Estimates for ideal, clean interfaces

According to ML-r²SCAN+rVV10, monoclinic YNbO4(22-1) with a tetragonal TeO2(110) overlayer has a work of separation W_sep of 1.06 J m-2. According to ML-r²SCAN+rVV10, cubic InP(111)B with a trigonal Ge2Sb2Te5(0001) overlayer has a work of separation W_sep of 0.41 J m-2.